| Compound | Space group | Method | Result |
|---|---|---|---|
| NiTiAl2O6 | C2/c | ML-r2SCAN+U | energy change from FM to the most stable non-FM ordering -1 meV per magnetic atom |
| YMnTeO6 | C2/c | ML-r2SCAN+U shifted to the HSE06 gap | photon energy hν at the 1 per micron onset of direct absorption 3.18 eV |